Estimated by a model fitted to DFT

| formula | symmetry | case | method | remark | result |
|---|---|---|---|---|---|
| rhombohedral perovskite LaAlO₃ | - | Br_O–Y_Al pair | ML-estimated HSE06 | - | association energy ((Br_O–Y_Al) (q = +4) from Br_O (q = +3) + Y_Al (q = +1), energy cost of separating the pair) 0.29 eV |
| monoclinic HfO2 | P21/c | Cd on Hf's site next to interstitial O | ML-estimated HSE06 | - | association energy ((Cd_Hf–Oᵢ) (q = -1) from Cd_Hf (q = -1) + Oᵢ (q = 0), energy cost of separating the pair) 0.88 eV |
| β-SiC | - | Se_C–Cuᵢ pair | surrogate HSE06 | - | association energy (neutral pair from neutral constituents, energy cost of separating the pair) 1.3 eV |
| wurtzite ZnO | - | In_Zn–Mg_Zn pair | ML-HSE06 | - | association energy ((In_Zn–Mg_Zn) (q = +1) from In_Zn (q = +1) + Mg_Zn (q = 0), energy cost of separating the pair) -0.01 eV |
| Hf1 O4 Si1 | I4₁/amd | Sn_Hf–Zn_Si pair | ML-estimated HSE06 | - | association energy (neutral pair from neutral constituents, energy cost of separating the pair) 0.34 eV |
| A-type La₂O₃ | - | V_La–Cᵢ pair | estimated HSE06 | - | association energy (neutral pair from neutral constituents, energy cost of separating the pair) 7.32 eV |
| diamond cubic Si | Fd-3m | Ag on Si's site next to Bi on Si's site | ML-predicted HSE06 | - | association energy (Fermi level at the conduction band minimum, energy cost of separating the pair) 1.19 eV |
| alpha-Al₂O₃ | - | Br_O–Fe_Al pair | surrogate HSE06 | - | association energy ((Br_O–Fe_Al) (q = +3) from Br_O (q = +1) + Fe_Al (q = +2), energy cost of separating the pair) -0.44 eV |
| zinc-blende GaAs | F-43m | Sn_Ga–Sr_Ga pair | surrogate HSE06 | - | association energy (neutral pair from neutral constituents, energy cost of separating the pair) 1.53 eV |
| wurtzite GaN | P6₃mc | C_N–Hf_Ga pair | estimated HSE06 | shallow levels aren't counted | (0/+1) CTL below the CBM 2.88 eV |
| α-quartz SiO2 | P3221 | F on O's site next to Y on Si's site | estimated HSE06 | - | association energy (neutral pair from neutral constituents, energy cost of separating the pair) 6.33 eV |
| Ga1 In1 O4 Zn1 | P2/m | B_Ga–La_Ga pair, an ordered alloy | surrogate HSE06 | - | association energy (Fermi level in the middle of the gap, energy cost of separating the pair) 0.51 eV |
| O2 Zr1 | P2₁/c | vacancy-mediated Be diffusion on the Zr sublattice, monoclinic, charge state -6 | ML-estimated r2SCAN | - | migration barrier 1.85 eV |
| wurtzite AlN | - | Fe_Al–Cᵢ pair | ML-estimated HSE06 | shallow levels aren't counted | (0/+1) CTL above the VBM 2.38 eV |
| Mg1 O1 | Fm-3m | migration of the Mn interstitial, rock-salt, charge state +3 | ML-r2SCAN | - | migration barrier 0.96 eV |
| ordered Hf₀.₅Zr₀.₅O₂ | Pc | Fe_Hf–W_Hf pair, an ordered alloy | ML-HSE06 | shallow levels aren't counted | (-3/-2) CTL above the VBM 4.95 eV |
| Te1 Zn1 | F-43m | migration of the Cr interstitial, zinc-blende, charge state 0 | ML-predicted HSE06 | - | migration barrier 0.57 eV |
| rutile TiO₂ | - | N_O–Kᵢ pair | surrogate HSE06 | - | association energy ((N_O–Kᵢ) (q = 0) from N_O (q = -1) + Kᵢ (q = +1), energy cost of separating the pair) 0.06 eV |
| zinc-blende BN | - | Beᵢ–Clᵢ pair | estimated HSE06 | - | association energy ((Beᵢ–Clᵢ) (q = +1) from Beᵢ (q = +1) + Clᵢ (q = 0), energy cost of separating the pair) 2.61 eV |
| F3 Y1 | Pnma | migration of the Ta interstitial, orthorhombic, charge state +2 | ML-predicted HSE06 | - | migration barrier 1.78 eV |
| beta-Si₃N₄ | - | Y_Si–V_Si pair | ML-HSE06 | - | association energy ((Y_Si–V_Si) (q = -3) from Y_Si (q = -1) + V_Si (q = -2), energy cost of separating the pair) 0.33 eV |
| Ge | Fd-3m | Se migration by the vacancy mechanism, diamond-cubic, on Ge's site, paired with a vacancy of Ge, charge +1 | surrogate r2SCAN | - | migration barrier 1.38 eV |
| wurtzite BeO | P6₃mc | Ge_Be–Sc_Be pair | ML-estimated HSE06 | shallow levels aren't counted | (+1/+3) CTL above the VBM 4.22 eV |
| cubic diamond (C) | - | S_C–Beᵢ pair | estimated HSE06 | - | association energy ((S_C–Beᵢ) (q = 0) from S_C (q = 0) + Beᵢ (q = 0), energy cost of separating the pair) 1.63 eV |
| α-SnO | - | Mg_Sn–V_Sn pair | estimated HSE06 | - | association energy (neutral pair from neutral constituents, energy cost of separating the pair) 0.44 eV |